1L HfS2/Mg(10-10) interface; ML-r2SCAN+rVV10 with HSE06 band edges (remark: this method failed a lab check); electron Schottky barrier 0.25 eV
(0 0 1)-oriented ThSF2 surface (Pmmn); ML-GGA-PBEsol; VBM depth below vacuum 6.61 eV
Li2PdCl3F (P-1); ML-r2SCAN+rVV10; predicted band gap 1.48 eV
HfGeO4 (P21212); ML-HSE; high-frequency relative permittivity 4.07
F-43m ZnSe(110) on Fm-3m ThP(100); ML-r2SCAN+rVV10 (remark: this method failed a lab check); ideal work of separation (W_sep) 0.90 J/m²
V2C on ZnTe(001); ML-r²SCAN; interface energy per unit area 1.63 J/m²
MgIn16RuAu21 (P-3m1); ML-r²SCAN; predicted band gap 0.00 eV
58.7B2O3·41.3SiO2 glass; ML-r2SCAN+rVV10 (remark: a learned potential made the glass); energy of formation from the elements -2.65 eV/atom